These calculated values have been blurred a little, so none is exact.

The entry for CoAl(110) on C(0001) (graphite structure) (remark: this method failed its lab check) records the approximate r²SCAN+rVV10 work of separation as about 0.70 J/m².
The value we adopt for the approximate HSE06 (2+/+) CTL below the CBM of a pair made of a Sn-on-Si substitution and interstitial Cu in alpha-quartz SiO2 (P3221) is 5.98 eV.
The valence-band edge of Bi2Sn2O7 above that of ScPtSb that approximate r²SCAN+rVV10 with HSE06 band edges assigns to cubic Bi2Sn2O7(110)/cubic ScPtSb(110) is -3.37 eV.
For a pair made of a Mg-on-Ga substitution and a N-on-As substitution in GaAs, the pair binding energy (positive if bound) for neutral pair from neutral constituents expected from approximate HSE06 is about 0.73 eV.
The approximate r²SCAN+rVV10 with HSE06 band edges data give the valence-band edge of PdSe above that of GaGeTe for tetragonal PdSe(100)/α-GaGeTe(0001) as -0.63 eV.
As for F on O's site next to La on Hf's site in monoclinic HfO2 (P21/c), the metastable (-/2-) CTL above the VBM with approximate HSE06 comes out at about 5.6 eV.
Here the valence-band edge of GaGeTe above that of BiOI for BiOI on GaGeTe (remark: this method failed a lab check: barrier for holes) is given by approximate r²SCAN+rVV10 with HSE06 band edges as 1.57 eV.
In this work, the electron barrier height shift for B_Si at the a-Ti0.50Si0.50/Si contact (plane 3, site 1, 4 Si neighbours, wide sample 1) at the approximate r²SCAN (VASP, unrelaxed) level is 0.03 eV.
